A neutral tellurium monovacancy in Mo1 Te6 W2 in Cm (Te-rich growth conditions) was studied in ML-r2SCAN+rVV10, where its defect formation enthalpy ΔHf equals 2.69 eV.